crystal  space group  case  functional  remark  result
CaAl8SnO15  R3  -  ML-r2SCAN and HSE06  -  static dielectric constant 11.8
Mg3Ge2Nb2O12(001) surface  P-1  -  ML-r2SCAN+U  -  ionization energy 7.43 eV
Sc5GeTe4(110) surface  I4/m  -  ML-r²SCAN  -  surface energy 0.54 J/m²
Pbcn FeAl3Si2(001) on Pnma Sb2Se3(100)  -  -  ML-r2SCAN+rVV10 with HSE06 band edges  this method failed a lab check  electron barrier 0.48 eV
HfCo4Rh  F-43m  -  ML-r²SCAN  -  plasma frequency 3.43 eV
PdSn3/Si (111) metal-semiconductor junction  -  -  ML-r2SCAN with HSE06 band edges  this method failed a lab check  electron barrier 0.69 eV
KLaHf2Te2O12  C2  -  ML-r²SCAN  -  electronic permittivity 3.48
glassy Ge5Si19As29S47  -  -  ML-r2SCAN+D3  a learned potential made the glass  predicted gap without tail states 2.09 eV
Cs2K2HgAs2  C2/m  -  ML-r2SCAN+rVV10  -  shear modulus 6.5 GPa
Cs2Pb(PO3)2Cl2  I41/amd  -  ML-HSE  -  predicted band gap 5.14 eV
NiSi2 (110)/ML WSi2N4  -  -  ML-r2SCAN+rVV10  -  unrelaxed work of separation 0.34 J/m²
KCu2PS4  Pmn21  -  ML-r2SCAN and r2SCAN+rVV10  -  electronic permittivity 5.69
NiPd2Au2(010) surface  C2/m  -  ML-r²SCAN  -  work function 5.06 eV
largely disordered Y/Al2O3 stack  -  -  ML-r²SCAN  a learned potential made the glass  unrelaxed work of separation 4.57 J/m²
Sr2CoIr  R3m  -  ML-r²SCAN  -  plasma frequency 2.52 eV
I4/mmm Bi2O2Te (112) contacted by P-6m2 TaN (10-10)  -  -  ML-r2SCAN+rVV10 with HSE06 band edges  this method failed a lab check  electron barrier 0.05 eV
Sm2TeO6  Immm  -  ML-r²SCAN  -  mean lattice thermal conductivity with one isotope of each element at 300 K by the Boltzmann equation in r2SCAN 8.0 W/(m K)
omega-Ti  -  isolated La solute atom  ML-r²SCAN  -  heat of solution from its element 1.87 eV
Y7Cu2Te2(010) surface  Imm2  -  ML-r²SCAN  -  work function 3.47 eV
Hf on GaN(000-1)  -  -  ML-r²SCAN  -  interface energy -3.44 J/m²
Cs6InGaSb4  P21/m  -  ML-r²SCAN  -  bulk modulus 11.7 GPa
rhenium in platinum at 800 K  -  -  ML-r²SCAN  -  free energy of segregation to grain boundaries 0.00 eV
BaSiSeO5  P3221  O self-interstitial  ML-DD-RSH-CAM  further charges may be stable  transition level above valence band (+1/0) 2.11 eV
ZrCo2Si2(001) surface  I4/mmm  -  ML-RPBE  -  adsorption energy of H by RPBE -0.38 eV